Estimated by a model fitted to DFT

estimated HSE06 predicts that the complex formed by silicon at the indium position and manganese at an interstitial site (Si_In–Mn_i) in zinc-blende indium monophosphide (remark: shallow levels aren't counted) has a (+/2+) level relative to the valence band maximum of 0.69 eV. ML-predicted HSE06 predicts that the complex formed by chlorine at the phosphorus position and rhenium at the gallium position (Cl_P–Re_Ga) in zinc-blende gallium monophosphide (space group F-43m) (remark: shallow levels aren't counted) has a (-/0) level relative to the valence band maximum of 1.97 eV. estimated r2SCAN gives Si migration by the interstitial mechanism in InGaAs2 (space group P-4m2) (ordered zinc-blende, charge 0) a migration barrier of 0.64 eV. ML-predicted HSE06 gives the complex formed by lithium at the aluminum position and vanadium at an interstitial site in theta-aluminium oxide (remark: shallow levels aren't counted) a (0/+) level relative to the valence band maximum of 0.9 eV. estimated HSE06 gives the complex formed by substitutional boron and substitutional palladium (B_Si–Pd_Si) in diamond cubic elemental silicon (space group Fd-3m) (remark: shallow levels aren't counted) a (-/0) level relative to the valence band maximum of 0.7 eV. ML-estimated r2SCAN gives interstitial gallium (Ga_i) diffusion in α-quartz silicon(IV) oxide (charge state 0) a migration barrier of 0.55 eV. ML-HSE06 gives the complex formed by titanium at the gallium position and nickel at an interstitial site (Ti_Ga–Ni_i) in zinc-blende gallium monoarsenide an E_bind (Ti_Ga (q = 0) + Ni_i (q = 0) ⇌ (Ti_Ga-Ni_i) (q = 0), > 0 is attractive) of 0.21 eV. ML-r2SCAN gives Br migration by the interstitial mechanism in BN (space group F-43m) (zinc-blende, charge +1) a migration barrier of 2.68 eV. ML-predicted HSE06 predicts that the complex formed by substitutional arsenic and chlorine at an interstitial site (As_Ge–Cl_i) in alpha-germanium has an E_bind (As_Ge (q = +1) + Cl_i (q = +1) ⇌ (As_Ge-Cl_i) (q = +2), > 0 is attractive) of -0.15 eV. surrogate HSE06 gives the complex formed by magnesium at the silicon position and chlorine at an interstitial site (Mg_Si–Cl_i) in 4H-carborundum an E_bind (Mg_Si (q = 0) + Cl_i (q = +1) ⇌ (Mg_Si-Cl_i) (q = +1), > 0 is attractive) of 1.4 eV. ML-estimated HSE06 predicts that the complex formed by copper at an interstitial site and the oxygen self-interstitial (Cu_i–O_i) in monoclinic hafnium dioxide (space group P21/c) (remark: shallow levels aren't counted) has a (-/0) level relative to the valence band maximum of 2.96 eV. ML-r2SCAN predicts that interstitial zirconium (Zr_i) diffusion in zinc-blende boron monoarsenide (charge state +1) has a migration barrier of 3.01 eV. estimated HSE06 gives the complex formed by calcium at the zirconium position and nickel at an interstitial site (Ca_Zr–Ni_i) in monoclinic zirconium oxide an E_bind (E_F = E_v + E_g/2, > 0 is attractive) of 0.91 eV. estimated HSE06 gives Sb on Si's site next to a vacancy of Zr in ZrSiO4 (space group I41/amd) (remark: shallow levels aren't counted) a (3-/-) level's depth below the conduction band minimum of 4.62 eV. surrogate HSE06 predicts that Mn migration by the interstitial mechanism in SnO (space group P4/nmm) (tetragonal, charge +2) has a migration barrier of 0.63 eV. surrogate HSE06 gives interstitial C next to interstitial Ni in β-Ga2O3 (space group C2/m) (remark: shallow levels aren't counted) a (3+/4+) level relative to the valence band maximum of 1.63 eV. ML-r2SCAN gives interstitial strontium (Sr_i) diffusion in rhombohedral lanthanum aluminum oxide (charge state +2) a migration barrier of 1.89 eV. ML-HSE06 predicts that the complex formed by indium at the gallium position and niobium at the gallium position (In_Ga–Nb_Ga) in wurtzite gallium mononitride (space group P63mc) has an E_bind (In_Ga (q = 0) + Nb_Ga (q = +1) ⇌ (In_Ga-Nb_Ga) (q = +1), > 0 is attractive) of 0.11 eV. surrogate HSE06 predicts that Cd on Sc's site next to Si on Sc's site in cubic Sc2O3 (space group Ia-3) (remark: shallow levels aren't counted) has a (2-/0) level relative to the valence band maximum of 5.16 eV. ML-predicted HSE06 gives the complex formed by nitrogen at the sulfur position and beryllium at an interstitial site (N_S–Be_i) in 2H-molybdenum(IV) sulfide an E_bind (E_F = E_v + E_g/2, > 0 is attractive) of 2.33 eV. surrogate r2SCAN gives interstitial palladium (Pd_i) diffusion in zinc-blende aluminium arsenide (charge state 0) a migration barrier of 0.42 eV. ML-estimated HSE06 gives the complex formed by iron at the hafnium position and the oxygen self-interstitial (Fe_Hf–O_i) in hafnium zirconate (space group Pc) (ordered alloy structure) an E_bind (Fe_Hf (q = 0) + O_i (q = 0) ⇌ (Fe_Hf-O_i) (q = 0), > 0 is attractive) of 0.56 eV. surrogate HSE06 gives Hf on Si's site next to In on Si's site in β-Si3N4 (space group P63/m) an E_bind (Hf_Si (q = 0) + In_Si (q = -1) ⇌ (Hf_Si-In_Si) (q = -1), > 0 is attractive) of -0.08 eV. ML-predicted r2SCAN gives diffusion of cadmium-site tin via cadmium vacancies in zinc-blende cadmium(II) telluride (charge state 0) a migration barrier of 1.38 eV. ML-estimated HSE06 gives As on Zn's site next to Re on Zn's site in wurtzite ZnO (space group P63mc) (remark: shallow levels aren't counted) a (2+/3+) level relative to the valence band maximum of 1.43 eV. surrogate HSE06 predicts that interstitial Mn next to interstitial Mn in 2H-WSe2 (space group P63/mmc) has an E_bind (Mn_i (q = +1) + Mn_i (q = +1) ⇌ (Mn_i-Mn_i) (q = +2), > 0 is attractive) of 0.47 eV. ML-HSE06 gives the complex formed by phosphorus at the silicon position and tin at the silicon position (P_Si–Sn_Si) in sinoite (disilicon dinitride oxide) an E_bind (P_Si (q = +1) + Sn_Si (q = 0) ⇌ (P_Si-Sn_Si) (q = +1), > 0 is attractive) of 0.23 eV. estimated HSE06 predicts that vanadium migration by the interstitial mechanism in YOF (space group R-3m) (rhombohedral, charge +3) has a migration barrier of 1.9 eV. ML-HSE06 gives the complex formed by a missing oxygen atom and chromium at an interstitial site (V_O–Cr_i) in bromellite (beryllium monoxide) (remark: shallow levels aren't counted) a (3+/4+) level's depth below the conduction band minimum of 7.66 eV. ML-HSE06 predicts that the complex formed by phosphorus at the indium position and a missing oxygen atom (P_In–V_O) in cubic indium sesquioxide has an E_bind (P_In (q = +2) + V_O (q = +2) ⇌ (P_In-V_O) (q = +4), > 0 is attractive) of -0.2 eV. estimated HSE06 gives As on O's site next to Li on In's site in InGaZnO4 (space group P2/m) (an ordered alloy) (remark: shallow levels aren't counted) a (2-/-) level relative to the valence band maximum of 2.78 eV. surrogate HSE06 gives the complex formed by arsenic at the titanium position and iron at the titanium position (As_Ti–Fe_Ti) in tetragonal strontium titanium oxide an E_bind (As_Ti (q = -1) + Fe_Ti (q = -2) ⇌ (As_Ti-Fe_Ti) (q = -3), > 0 is attractive) of -0.07 eV.